Q: What does ML-hybrid DFT (HSE06) give for the (0 1 0) surface plane of orthorhombic CuCd$_2$InS$_4$ (Pmn2$_1$, no. 31) (from the bulk band edges)?
A: The electron affinity χ is 4.44 eV.

Task: estimate the ML-hybrid DFT (HSE06) result for the (1 0 1) surface plane of tetragonal Ca$_5$Bi$_2$O$_2$ (P4/mmm, no. 123) (from the bulk band edges).
Answer: electron affinity χ 2.56 eV